These calculated values have been blurred a little, so none is exact

hexagonal GaN, (In_Ga + In_Ga) complex / approximate HSE06 / E_bind (neutral defects, positive = bound): -0.26 eV
orthorhombic HfO2 (Pca21, no. 29), (Ta_Hf + Si_Hf) complex / approximate HSE06 (remark: some electrons of Si_Hf–Ta_Hf(-4) may be the host's own; the host may rearrange around Si_Hf–Ta_Hf(-4)) / (-2/-4) transition level above the valence band: 5.75 eV